The (210) surface of AgLuO2 (I-43d) (from the bulk band edges) was studied in ML-hybrid DFT (HSE06), where its ionization potential equals 5.5 eV.

The (110) surface of CaLaRu2Si4 (Pm) was studied in ML-DFT (r2SCAN), where its surface energy equals 1.3 J/m2.

tetragonal Be3InGaGe6As8 (No. 139) was studied in ML-hybrid DFT (HSE06), where its electronic permittivity equals 14.

Within ML-DFT (r2SCAN), the (101) surface plane of tetragonal Co5Ag2B (No. 140) is found to have a work function of 4.4 eV.

Within ML-hybrid DFT (HSE06), the (102) surface plane of orthorhombic HgBr4 (No. 51) (from the bulk band edges) is found to have an ionization potential of 7.1 eV.

Within ML-DFT (r2SCAN), the amorphous HfO2–crystalline Hf3Sr interface (remark: a learned potential made the glass) is found to have a unrelaxed work of separation of 3.6 J/m².

The (10-11) surface plane of rhombohedral MgInPSe (No. 160) (from the bulk band edges) was studied in ML-r²SCAN+rVV10, where its ionization potential equals 5.5 eV.

InP3 on AlGaAs2(110) was studied in ML-r²SCAN with HSE06 band edges (remark: this method failed a lab check), where its electron barrier equals 0.9 eV.

monoclinic Sn2(PO4)2(SeO4) (No. 9) was studied in ML-DFT (r2SCAN), where its hole mass equals 7 m_e.

rhombohedral CsAtBr2 (No. 166) was studied in ML-r²SCAN+rVV10, where its electron effective mass equals 0.8 m_e.

Within ML-DFT (r2SCAN), amorphous As88La12 oxynitride with 22% N (remark: a learned potential made the glass) is found to have an estimated gap with tail states of 2.6 eV.

hexagonal Sc2Zn3Al (No. 194) was studied in ML-DFT (r2SCAN), where its formation energy equals -0.4 eV/atom.